According to ML-r²SCAN, SrCa2(PO4)2 (P-421m) has a shear sound velocity of 3.44 km s⁻¹.
According to ML-r2SCAN+rVV10, Sr9Ta3SnTe15 (I4mm) has a shear sound velocity of 1.89 km s⁻¹.
At the ML-r²SCAN level, GaC3N5 (Cmcm) shows a shear sound velocity of 2.95 km s⁻¹.
At the ML-r2SCAN+rVV10 level, Sr6Sb2PN (P21/c) shows a shear sound velocity of 2.37 km s⁻¹.
At the ML-r²SCAN level, TaCu2 (I4/mmm) shows a shear sound velocity of 2.20 km s⁻¹.
At the ML-r²SCAN level, Ba2Pd3CuSi4 (P-4m2) shows a shear sound velocity of 2.31 km s⁻¹.
According to ML-r2SCAN+rVV10, La14Tl2In7SnSe28Cl13 (I4/m) has a shear sound velocity of 1.87 km s⁻¹.
According to ML-r²SCAN, Ta3TiZnMo5 (P4/mmm) has a shear sound velocity of 2.27 km s⁻¹.
At the ML-r²SCAN level, SrPtZnIr2 (I4mm) shows a shear sound velocity of 2.12 km s⁻¹.
At the ML-r²SCAN level, CaPd3 (P63/mmc) shows a shear sound velocity of 2.00 km s⁻¹.
According to ML-r²SCAN, YHf2B3 (P-3m1) has a shear sound velocity of 3.50 km s⁻¹.
At the ML-r2SCAN+rVV10 level, Y8AsTe3O4 (R-3m) shows a shear sound velocity of 2.94 km s⁻¹.
According to ML-r²SCAN, TiPtRhPd (P4/mbm) has a shear sound velocity of 2.98 km s⁻¹.
At the ML-r²SCAN level, V4SrNi5 (P4/mmm) shows a shear sound velocity of 2.87 km s⁻¹.
According to ML-r²SCAN, CaBi2IrO8 (Cmmm) has a shear sound velocity of 2.68 km s⁻¹.
At the ML-r²SCAN level, Mg3MnCo2 (Fd-3m) shows a shear sound velocity of 3.35 km s⁻¹.
According to ML-r²SCAN, Pt5InSb (P4/mmm) has a shear sound velocity of 2.00 km s⁻¹.
At the ML-r²SCAN level, CaRu4Si12 (Im-3) shows a shear sound velocity of 3.01 km s⁻¹.
At the ML-r²SCAN level, Zr14Ti4Al2Zn9Ge3 (P4/mmm) shows a shear sound velocity of 2.87 km s⁻¹.
At the ML-r²SCAN level, TiCu4Rh (Cmmm) shows a shear sound velocity of 2.74 km s⁻¹.
According to ML-r²SCAN, FeCu7Te6Pt5Rh3 (C2) has a shear sound velocity of 1.85 km s⁻¹.
According to ML-r²SCAN, MgSb4O8 (P1) has a shear sound velocity of 2.31 km s⁻¹.
At the ML-r²SCAN level, Cu15Ge4 (I-4m2) shows a shear sound velocity of 2.35 km s⁻¹.
According to ML-r²SCAN, Ca3Hf2MgV8Rh4 (P-6m2) has a shear sound velocity of 2.38 km s⁻¹.